# Learned estimates of DFT results for possibly hypothetical materials (not calculations)

| Crystal | Space group | Method | Result |
|---|---|---|---|
| orthorhombic Ca5Al2Te6 | #55 | ML-r2SCAN meta-GGA | effective mass of a hole (m*h) 0.67 m_e |
| Rb15NaLi2As6 | P63/mmc | ML-r2SCAN+rVV10 | effective mass of a hole (m*h) 5.1 m_e |
| rhombohedral Hg4ZnS5 | #160 | ML-r2SCAN+rVV10, without spin-orbit coupling, averaged at 300 K, over all directions | ⟨mh*⟩ 0.84 m_e |
| triclinic RbTiSe2Te | #2 | ML-r2SCAN+rVV10 | effective mass of a hole (m*h) 0.95 m_e |
| KCu2CrCl8 | P-1 | ML-r2SCAN+U+rVV10 | effective mass of a hole (m*h) 6.6 m_e |
| Sn5Se2I6 | C2/m | ML-r2SCAN+rVV10 | effective mass of a hole (m*h) 0.56 m_e |
| monoclinic Li3NbO3 | #12 | ML-r2SCAN meta-GGA | effective mass of a hole (m*h) 1.06 m_e |
| rhombohedral Ra4SnF10 | #166 | ML-r2SCAN meta-GGA | effective mass of a hole (m*h) 8.3 m_e |
| monoclinic Sr7Nb2HgWO16 | #14 | ML-r2SCAN meta-GGA | effective mass of a hole (m*h) 4.6 m_e |
| orthorhombic MgSb2 | #33 | ML-r2SCAN+rVV10 | effective mass of a hole (m*h) 0.68 m_e |
| monoclinic ZrBe3CrCo6Si12O40 | #5 | ML-r2SCAN+U | effective mass of a hole (m*h) 14.2 m_e |
| monoclinic Ba3SrCa2Te6 | #12 | ML-r2SCAN+rVV10 | effective mass of a hole (m*h) 0.64 m_e |